Estimated by a model fitted to DFT

Formula	Method	Remark	Result
cubic BaMoO<sub>3</sub>(100)/cubic ScPt(110) interface	surrogate r²SCAN+rVV10	-	separation work 2.12 J/m²
cubic YP(100)/Cu3Au-type HfIr<sub>3</sub>(110) interface	surrogate r²SCAN+rVV10	-	separation work 3.39 J/m²
CsCl-type YAg(110)/cubic LaMg(100) interface	surrogate r²SCAN+rVV10	-	separation work 1.59 J/m²
orthorhombic Pd<sub>3</sub>S(001)/fluorite-type PtIn<sub>2</sub>(110) interface	surrogate r²SCAN+rVV10	-	separation work 2.49 J/m²
hexagonal CdSe(10-10)/cubic CuI(111)B interface	surrogate r²SCAN+rVV10	-	separation work 0.35 J/m²
trigonal Ta<sub>2</sub>C(01-11)/tetragonal KAgO(101) interface	surrogate r²SCAN+rVV10	this method failed a lab check: work of separation	separation work 1.91 J/m²
CoAl(110) on a Ti-terminated PbTiO<sub>3</sub>(100) (tetragonal perovskite type) substrate	surrogate r²SCAN+rVV10	this method failed a lab check: a work of adhesion's change between two substrates	ideal work of separation (W<sub>sep</sub>) 1.95 J/m²
hexagonal MoP(10-10)/chalcopyrite CuInTe<sub>2</sub>(001) interface	surrogate r²SCAN+rVV10	this method failed a lab check: work of separation	separation work 1.03 J/m²